Machine-learning estimates for known or invented materials (not simulated directly)

We ran ML-r²SCAN with HSE06's shift on amorphous Zr0.91In0.05Zn0.04O1.935 (remark: a learned potential made the glass; this method failed a lab check) and found that its predicted optical band gap (Tauc) is 5.0 eV.